Ru2SiO6 in P2_1, pair of Ru_Si and Si_Ru antisite defects, charge: 0 / ML-r2SCAN meta-GGA / defect formation energy E_form of a closely spaced antisite pair: 0.36 eV
In3K2 in P-3m1, pair of In_K and K_In antisite defects, charge: 0 / ML-r2SCAN meta-GGA / defect formation energy E_form of a closely spaced antisite pair: 1.32 eV
Ta2LaNaO7 in Cmc2_1, pair of Na_Ta and Ta_Na antisite defects, charge: 0 / ML-r2SCAN meta-GGA / defect formation energy E_form of a closely spaced antisite pair: 2.77 eV
NbTiN2 in P4/mmm, pair of Nb_Ti and Ti_Nb antisite defects, charge: 0 / ML-r2SCAN meta-GGA / defect formation energy E_form of a closely spaced antisite pair: -0.29 eV
Mn6MgBa6Te4O16 in I4_1/a, pair of Mg_Ba and Ba_Mg antisite defects, charge: 0 / ML-r²SCAN+U / defect formation energy E_form of a closely spaced antisite pair: 2.34 eV
Ta9Mo4Ni in P63/mmc, Mo and Ta on each other's sites, charge: 0 / ML-r2SCAN meta-GGA / defect formation energy E_form of a closely spaced antisite pair: 0.03 eV
Ni12Zr3BaB3 in R-3m, pair of Ni_Ba and Ba_Ni antisite defects, charge: 0 / ML-r2SCAN meta-GGA / defect formation energy E_form of a closely spaced antisite pair: 3.78 eV
MoMnK2O6 in Fm-3m, pair of Mo_Mn and Mn_Mo antisite defects, charge: 0 / ML-r²SCAN+U / defect formation energy E_form of a closely spaced antisite pair: 0.37 eV
Sr3N2 (tristrontium dinitride) in R-3, pair of N_Sr and Sr_N antisite defects, charge: 0 / ML-r2SCAN meta-GGA / defect formation energy E_form of a closely spaced antisite pair: 5.73 eV
CuMg2Ge2 in C2/m, pair of Cu_Ge and Ge_Cu antisite defects, charge: 0 / ML-r2SCAN meta-GGA / defect formation energy E_form of a closely spaced antisite pair: 0.59 eV
Os7TiO16 in Immm, pair of Os_Ti and Ti_Os antisite defects, charge: 0 / ML-r2SCAN meta-GGA / defect formation energy E_form of a closely spaced antisite pair: -0.18 eV
GeSb2S4 in R-3m, pair of Ge_Sb and Sb_Ge antisite defects, charge: 0 / ML-r²SCAN+rVV10 / defect formation energy E_form of a closely spaced antisite pair: 0.07 eV
In2NiRuO6 in P21/c, Ni and Ru on each other's sites, charge: 0 / ML-r²SCAN+U / defect formation energy E_form of a closely spaced antisite pair: 0.53 eV
AuNi3S4 in R-3m, pair of Ni_Au and Au_Ni antisite defects, charge: 0 / ML-r2SCAN meta-GGA / defect formation energy E_form of a closely spaced antisite pair: 0.83 eV
PdSb (palladium monoantimonide) in P6_3/mmc, pair of Pd_Sb and Sb_Pd antisite defects, charge: 0 / ML-r2SCAN meta-GGA / defect formation energy E_form of a closely spaced antisite pair: 2.76 eV
GaErSi2 in Cmcm, pair of Ga_Si and Si_Ga antisite defects, charge: 0 / ML-r2SCAN meta-GGA / defect formation energy E_form of a closely spaced antisite pair: 0.26 eV